Machine-learning estimates, not calculations

[estimated HSE06] monoclinic HfO2 in No. 14, chromium interstitial defect complexed with an oxygen vacancy defect (Cr_i–Vac_O) (remark: shallow levels aren't counted): transition level above valence band (+2/+1) = 3.43 eV
[surrogate HSE06] AlN, zinc-on-aluminum substitution complexed with a carbon-on-nitrogen substitution (ZnAl–CN) (remark: shallow levels aren't counted): transition level above valence band (+2/0) = 1.11 eV